| crystal | method | remark | result |
|---|---|---|---|
| CaO(100) (Fm-3m)/AgIn5Se8(001) (P-42m) junction | ML-r2SCAN+rVV10 with HSE06 band edges | - | VBM of CaO relative to AgIn5Se8 -0.12 eV |
| Mg2Si(110) (Fm-3m)/KLaS2(10-14) (R-3m) junction | ML-r2SCAN+rVV10 with HSE06 band edges | - | VBM of Mg2Si relative to KLaS2 2.62 eV |
| Fm-3m PbSe(111) on P-3m1 Pd3P2S8(0001) | ML-r2SCAN+rVV10 with HSE06 band edges | - | VBM of PbSe relative to Pd3P2S8 2.32 eV |
| ZnSnO3(11-20) (R3c)/CsAgO(110) (I4/m) junction | ML-r2SCAN+rVV10 with HSE06 band edges | - | VBM of ZnSnO3 relative to CsAgO -2.10 eV |
| I41/a HfGeO4(112) on F-43m BeS(111)B | ML-r2SCAN+rVV10 with HSE06 band edges | - | VBM of HfGeO4 relative to BeS -2.32 eV |
| RbH(100) (Fm-3m)/ThOS(001) (P4/nmm) junction | ML-r2SCAN+rVV10 with HSE06 band edges | - | VBM of RbH relative to ThOS 1.53 eV |
| TeO2(100) (P4_12_12)/RbHoO2(0001) (R-3m) junction | ML-r2SCAN+rVV10 with HSE06 band edges | 4f levels left out | VBM of TeO2 relative to RbHoO2 -1.61 eV |
| Fddd Sc2Se3(001) on R-3m RbTmS2(0001), fit 2 | ML-r2SCAN+rVV10 with HSE06 band edges | 4f levels left out | VBM of Sc2Se3 relative to RbTmS2 -0.74 eV |
| TeO3(11-20) (R-3c)/AlSb(110) (F-43m) junction | ML-r2SCAN+rVV10 with HSE06 band edges | - | VBM of TeO3 relative to AlSb -2.93 eV |
| ScNiBi(100) (F-43m)/BaZnO2(10-10) (P3_121) junction | ML-r2SCAN+rVV10 with HSE06 band edges | - | VBM of ScNiBi relative to BaZnO2 3.21 eV |
| CdTe(110) (F-43m)/Ca4As2O(001) (I4/mmm) junction | ML-r2SCAN+rVV10 with HSE06 band edges | - | VBM of CdTe relative to Ca4As2O -0.23 eV |
| ZnGeN2(100) (Pna2_1)/HgCdTe2(100) (P-4m2) [zincblende (110)] junction | ML-r2SCAN+rVV10 with HSE06 band edges | - | VBM of ZnGeN2 relative to HgCdTe2 -1.27 eV |
| Pnma BiCuS2(001) on Fd-3m C(100) | ML-r2SCAN+rVV10 with HSE06 band edges | - | VBM of BiCuS2 relative to C 0.32 eV |
| YPtSb(110) (F-43m)/BaZrO3(100) (Pm-3m) junction | ML-r2SCAN+rVV10 with HSE06 band edges | - | VBM of YPtSb relative to BaZrO3 4.11 eV |
| YAlO3(100) (Pnma)/NaO(10-10) (P-62m) junction | ML-r2SCAN+rVV10 with HSE06 band edges | - | VBM of YAlO3 relative to NaO -0.98 eV |
| I4/mmm Bi2O2Te(103) on Fm-3m Cs2TeCl6(111) | ML-r2SCAN+rVV10 with HSE06 band edges | - | VBM of Bi2O2Te relative to Cs2TeCl6 2.35 eV |